Output of a DFT surrogate.

Within ML-r2SCAN+rVV10 with HSE06 band edges, the Rh(111) [Fm-3m]/Mg2Si(111) [Fm-3m] interface (remark: this method failed a lab check) is found to have an electron barrier height of 0.00 eV.
Within ML-r2SCAN+rVV10 with HSE06 band edges, the PtSn(10-10) [P6_3/mmc]/Ca2ZnN2(001) [I4/mmm] interface (remark: this method failed a lab check) is found to have an electron barrier height of 0.73 eV.
R-3m Y2C(0001) on Fm-3m CsF(100) was studied in ML-r2SCAN+rVV10 with HSE06 band edges (remark: this method failed a lab check), where its electron barrier height equals 0.56 eV.
the Ta(110) [Im-3m]/CoAsS(010) [Pca2_1] interface was studied in ML-r2SCAN+rVV10 with HSE06 band edges (remark: this method failed a lab check), where its electron barrier height equals 0.68 eV.
Within ML-r2SCAN+rVV10 with HSE06 band edges, the Pd4S(100) [P-42_1c]/Nb2Se9(001) [P-1] interface (remark: this method failed a lab check) is found to have an electron barrier height of 0.79 eV.
the Zr(0001) [P6_3/mmc]/GdTaO4(001) [P2/c] interface was studied in ML-r2SCAN+rVV10 with HSE06 band edges (remark: this method failed a lab check; 4f levels left out), where its electron barrier height equals 1.12 eV.
the In(101) [I4/mmm]/MgB9N(0001) [R-3m] interface was studied in ML-r2SCAN+rVV10 with HSE06 band edges (remark: this method failed a lab check), where its electron barrier height equals 1.01 eV.
Within ML-r2SCAN+rVV10 with HSE06 band edges, the Ni3Sn4(100) [C2/m]/MgO(100) [Fm-3m] interface, lattice match 2 (remark: this method failed a lab check) is found to have an electron barrier height of 3.16 eV.
the Ag3Sn(001) [Pmmn]/YNiSb(110) [F-43m] interface was studied in ML-r2SCAN+rVV10 with HSE06 band edges (remark: this method failed a lab check), where its electron barrier height equals 0.20 eV.
Within ML-r2SCAN+rVV10 with HSE06 band edges, the VN(100) [Fm-3m]/Cu3TaS4(110) [P-43m] interface (remark: this method failed a lab check) is found to have an electron barrier height of 1.31 eV.
Within ML-r2SCAN+rVV10 with HSE06 band edges, the Pt(111) [Fm-3m]/TlF(100) [Pbcm] interface (remark: this method failed a lab check) is found to have an electron barrier height of 1.53 eV.
Within ML-r2SCAN+rVV10 with HSE06 band edges, the ScSe(100) [Fm-3m]/Ca4Bi2O(001) [I4/mmm] interface (remark: this method failed a lab check) is found to have an electron barrier height of 0.41 eV.